# A fitted model's guesses for real and hypothetical materials (not calculations)

formula  method  remark  ΔEc (Al₀.₅₆₂₅Ga₀.₄₃₇₅As relative to Al₀.₈₁₂₅Ga₀.₁₈₇₅As) [eV]
interface of AlGaAs (Al fraction 0.8125) with AlGaAs (Al fraction 0.5625) on a (001) GaAs substrate  ML-HSE06 + SOC  this method failed a lab check  0.1